Zr2NbFe5B2 [P4/mbm, tetragonal]; ML-r2SCAN meta-GGA; spontaneous magnetization 0.01 T
BiSnVO6 [P-31c, trigonal]; ML-r²SCAN shifted to the HSE06 gap; refractive index perpendicular to the c axis at 589 nm 2.8
Hg4Se3S [Pmn21]; ML-r²SCAN+rVV10; B/G 4.4
ScRh6Ge6 [C2/m, monoclinic]; ML-r2SCAN meta-GGA; vib. free energy (200 K) 9 meV per atom
Ta7Hf4 [Cmcm, orthorhombic]; ML-r2SCAN meta-GGA; ρ_0λ product 10 ×10⁻¹⁶ Ω m²
Mg5RhPd4 [P4/mmm, tetragonal]; ML-r2SCAN meta-GGA; universal anisotropy index (5G_V/G_R + K_V/K_R − 6) 2.7
Rb15In3Ga2Se15 [Cmcm, orthorhombic]; ML-r²SCAN + SOC; k-linear conduction-band spin-splitting coefficient 0.000 eV Å
AgAuSc2O4 [P2/m, monoclinic]; ML-r²SCAN+rVV10; bulk modulus (K) 136 GPa